Estimates, from a fitted model

For each compound: ML-estimated melting point T_m [K]; ML-estimated thermal conductivity k [W/(m K)]; ML-estimated Debye temperature Θ_D [K]; ML-estimated shear modulus [GPa]
Ta2ZnSe2S4, 1400 2.7 217 23
rubidium copper trifluoride, 1100 2.0 303 27
Sm4MnRh, 1000 0.9 171 18
ordered Ti0.75Zr0.25 (Pm-3n), 1700 15 316 38
IrRh3, 2200 140 467 170
Rb3AsS3, 870 0.75 168 7.6
CeK2, 560 15 104 2.4
Gd2TlPb2Br6Cl5, 760 0.42 138 10
Al6Si, 850 110 409 28
AuGe2, 760 18 238 34
ordered Rb0.5Li0.5GdTeCl2, 1100 0.79 188 15
TlInAs2Se6, 740 0.56 159 12
As2Pd3Se2, 890 10 199 22
Zr2Mn7, 1600 5.9 385 72
H8SnO6 (R-3), 620 2.7 410 20
GaI, 590 1.1 155 11
Au3N8, 470 4.5 162 10
SmH5N5Br3, 560 1.3 211 8
Mo5Cl8 (C2/m), 750 1.6 172 11
GdAl, 1500 10 284 39
RbTaAg2Te4, 930 0.58 108 6.4
SnBrF (P4/nmm), 540 0.9 152 11
HfAu2, 2000 11 214 48
Mn7Co3, 1500 14 444 80
NbTlSe3, 1200 0.61 164 17
Eu2GaMo2AsO10, 1500 2.3 353 40
Ag5CeFe2S4Te3, 1000 0.73 178 15
Rb8SnO6, 1000 0.9 207 13
Cl4CuRh, 670 1.7 197 12
AlSe, 1400 14 243 18
Mg1.34Cr1.66O4 (Fd-3m), 2600 8 641 80
ZrFeSn, 1700 5.5 349 63